Formula  Theory  Remark  Electron injection barrier [eV]
Y(101̄0)/SnO monolayer junction  ML-r2SCAN+rVV10 with HSE06 band edges  this method failed a lab check  1.75
monolayer SnSe on Pd(100)  ML-r2SCAN+rVV10 with HSE06 band edges  this method failed a lab check  0.62
Bi(0001)/Bi₂Se₃ monolayer junction  ML-r2SCAN+rVV10 with HSE06 band edges  this method failed a lab check  -0.77
monolayer antimonene on Ru(10-11)  ML-r2SCAN+rVV10 with HSE06 band edges  this method failed a lab check  0.95
Cu₃Au(111)/GeS monolayer junction  ML-r2SCAN+rVV10 with HSE06 band edges  this method failed a lab check  1.06
Ta(100)/PdS₂ monolayer junction  ML-r2SCAN+rVV10 with HSE06 band edges  this method failed a lab check  1.40
Ag(110)/ZrSe₃ monolayer junction  ML-r2SCAN+rVV10 with HSE06 band edges  this method failed a lab check  0.32
monolayer α-In2Se3 (octahedral In down) on TiN(100)  ML-r2SCAN+rVV10 with HSE06 band edges  this method failed a lab check  -0.55
monolayer ZrS3 on PdTe2  ML-r2SCAN+rVV10 with HSE06 band edges  this method failed a lab check  0.25
Ta(110)/ZrSe₂ monolayer junction  ML-r2SCAN+rVV10 with HSE06 band edges  this method failed a lab check  0.41
Cu(110)/ZrSe₂ monolayer junction  ML-r2SCAN+rVV10 with HSE06 band edges  this method failed a lab check  0.24
NbSe₂/SnS₂ monolayer junction  ML-r2SCAN+rVV10 with HSE06 band edges  this method failed a lab check  0.76